Crystal & Space group & Theory & Minimum unscreened ħω_p over polarizations [eV] \\
\hline
Sr6ZnGaAgAu4 & P63/mmc & ML-DFT (r2SCAN) & 2.3 \\
Zr4CuPd7Pt4 & P2_12_12_1, orthorhombic & ML-DFT (r2SCAN) & 2.7 \\
Nb5Rh4Ir & P4/mmm, tetragonal & ML-DFT (r2SCAN) & 6.7 \\
Sr2LaYS4 & P2/m, monoclinic & ML-r²SCAN+rVV10 & 3.7 \\
SrMg2CoSn & P4/mmm & ML-DFT (r2SCAN) & 2.2 \\
Y3NiAl3Si2 & P-62m & ML-DFT (r2SCAN) & 2.9 \\
Y3Sc3Zn2Ga2Ge14 & Amm2, orthorhombic & ML-DFT (r2SCAN) & 2.1 \\
Y5Mg22Cu5P3Au15 & Pbam, orthorhombic & ML-DFT (r2SCAN) & 2.6 \\
Ca3Mg4 & I4/mmm, tetragonal & ML-DFT (r2SCAN) & 4.6 \\
La2RhIr3As4 & P-4m2 & ML-DFT (r2SCAN) & 2.2 \\
CaPt2Al3 & P6/mmm, hexagonal & ML-DFT (r2SCAN) & 3.6 \\
ZrNbFe3Ga & P-3m1, trigonal & ML-DFT (r2SCAN) & 1.9 \\
Sr2Pt2Bi & Immm & ML-r²SCAN+rVV10 & 1.3 \\
Ca2Zn7Ga2 & C2/m & ML-DFT (r2SCAN) & 4.6 \\
Mo2Cu3Ga4 & Cmce, orthorhombic & ML-DFT (r2SCAN) & 2.6 \\
SrCu3Zn3 & Pmmn, orthorhombic & ML-DFT (r2SCAN) & 3.9 \\